(131) C2 Ca1 O6 Sn1 surface (Cmmm); ML-RPBE; E_ad of C using RPBE 4.80 eV
Co2Si on AlGaN2(000-1); ML-r²SCAN; areal energy density of the interface 2.45 J m-2
a-Si14Al12Ta6.5Ti1.7O65.8; ML-r²SCAN (remark: a learned potential made the glass); predicted band gap including tail states 3.41 eV
Be2Al2Se3S2 (P-3m1); ML-r²SCAN; shear modulus G 18.5 GPa
Al(001) coating on LaGaO3(120); ML-r2SCAN+rVV10 (remark: this method failed a lab check); reversible work per unit area to separate the interface into two free surfaces 1.43 J m-2
Ba1 O8 V2 Zr1 (P-3m1); ML-r²SCAN; conduction-band effective mass 1.31 m0
Pd(001) coating on rutile-type TiO2(110); ML-r2SCAN+rVV10 with HSE06 band edges; Schottky barrier height for electrons 0.67 eV
a-Si31.6Ti4.3O48.7N15.4; ML-r²SCAN (remark: a learned potential made the glass); formation energy E_f -2.40 eV atom⁻¹
ordered In0.5Ga0.5O (Amm2); ML-r²SCAN; predicted E_g 0.00 eV
(0001) Al6 Zn7 surface (R-3m); ML-r²SCAN; γ_surf 0.66 J m-2
monolayer GaSe on NiAl(110); ML-r2SCAN+rVV10; work per unit area to rigidly separate the interface 0.32 J m-2
amorphous SiO2/HfO2 with an oxide layer of 50% Mg and 50% Ti, at 3.6×10¹⁴ cations/cm²; ML-r²SCAN (remark: a learned potential made the glass; this method failed a lab check; the HfO2 is largely crystalline); ΔVt -0.180 V
indium germanate (C2/m); ML-r²SCAN (remark: without LO-TO splitting); maximum zone-center phonon frequency (no LO-TO splitting) 966 cm^-1
W(110) coating on IrO2(110); ML-r2SCAN+rVV10 (remark: this method failed a lab check); reversible work per unit area to separate the interface into two free surfaces 4.07 J m-2
Ag1 As1 K2 (Cmcm); ML-r2SCAN and r2SCAN+rVV10; static relative permittivity 10.3
bilayer P; ML-r2SCAN+rVV10 (remark: this method failed a lab check); energy per unit area required to separate the layers 0.374 J m-2
crystalline Mo3AlC4/a-Al2O3 interface, with 4.5 O/nm² at the interface; ML-r²SCAN (remark: a learned potential made the glass; this method failed a lab check); eWF 4.30 eV
BSn2Sb3 (I4/mmm); ML-r2SCAN+rVV10; enthalpy of formation 0.16 eV atom⁻¹
Ag1 As1 Se3 (I4mm); ML-r2SCAN+rVV10 (remark: without LO-TO splitting); maximum zone-center phonon frequency (no LO-TO splitting) 277 cm^-1
ordered CuSb0.5As0.5Pt2 (P2/m); ML-r²SCAN; enthalpy of formation -0.19 eV atom⁻¹
amorphous As67Sn33 oxide; ML-r2SCAN+rVV10 (remark: a learned potential made the glass); elastic modulus 61 GPa
(110) Pd2 Tc3 V15 Zn2 surface (Pca2_1); ML-RPBE; E_ad of H using RPBE -0.82 eV
Mg2 Sn1 Tb1 (Cmcm); ML-r²SCAN; bulk modulus B_0 55 GPa
VZn3/4H-SiC(000-1) Schottky junction; ML-r²SCAN; areal energy density of the interface 1.61 J m-2
ZrB12/Si(111) Schottky junction; ML-r2SCAN with HSE06 band edges (remark: this method failed a lab check); Schottky barrier height for electrons 0.41 eV
Cu2Th3S7 (P1); ML-HSE; electronic dielectric constant 7.39
Ca2Y2Ge2S2O11 (P21/c), (001) surface; ML-r²SCAN; γ_surf 0.62 J m-2
alpha-chromium, dilute Sn impurity; ML-r²SCAN; E_sol relative to the pure solute element 1.06 eV
La1 Rh1 S3 (P2); ML-r2SCAN+rVV10 (remark: without LO-TO splitting); maximum zone-center phonon frequency (no LO-TO splitting) 379 cm^-1
Ba3Cd on amorphous Al2O3; ML-r²SCAN (remark: a learned potential made the glass; this method failed a lab check); eWF 3.26 eV
Al2 Ni3 Ti4 (C2/m); ML-r²SCAN; unscreened plasma frequency 2.15 eV
C1 Co1 Fe2 Sc1 (P4/mmm), Fe/Sc site exchange, charge: 0; ML-r²SCAN; site-exchange energy for two neighboring atoms 2.53 eV